{"formula": "Cs4As2S5", "sg": "Cm, monoclinic", "xc": "ML-r2SCAN+rVV10 shifted to the HSE06 gap", "onset of direct absorption at 10 per μm [eV]": 3.5}
{"formula": "intermetallic V2Co9Pd", "sg": "F-43m, cubic", "xc": "ML-r²SCAN", "spin polarisation of current [%]": 27}
{"formula": "ScSi5C5", "sg": "C2/m, monoclinic", "xc": "ML-r²SCAN", "reflectance (450 nm) [%]": 26}
{"formula": "ordered CaHf0.5Ti0.5GeS5", "sg": "P-1, triclinic", "xc": "ML-HSE06", "birefringence": 0.40}
{"formula": "Sc2AlB6 (scandium aluminum boride)", "sg": "P6/mmm, hexagonal", "xc": "ML-r²SCAN", "reflectance (633 nm) [%]": 40}
{"formula": "In2Ti2Nb3", "sg": "R-3m", "xc": "ML-r²SCAN", "lowest plasma frequency [eV]": 2.5}
{"formula": "intermetallic YCaIr2Zn2", "sg": "P4mm, tetragonal", "xc": "ML-r²SCAN", "reflectance (dip in reflectance) [%]": 47}
{"formula": "Ag3Ni3Al2", "sg": "R3m", "xc": "ML-r²SCAN", "lead of parallel spins over the best other order [meV per magnetic atom]": -1}
{"formula": "MnSn2Cl6 (manganese tin chloride)", "sg": "P42/mnm, tetragonal", "xc": "ML-r2SCAN+U+rVV10", "distance to the next conduction band of its spin [eV]": 0.1}
{"formula": "intermetallic Sr2Rh2Al", "sg": "Immm, orthorhombic", "xc": "ML-r²SCAN", "Young's modulus [GPa]": 74}
{"formula": "P63/mmc NiSb(10-10) on P42/mnm MgTa2O6(100)", "xc": "ML-r2SCAN+rVV10", "shortest distance across [Å]": 2.4}
{"formula": "La2Pd5Cu2In", "sg": "P4/mbm", "xc": "ML-r²SCAN", "reflectance (633 nm) [%]": 53}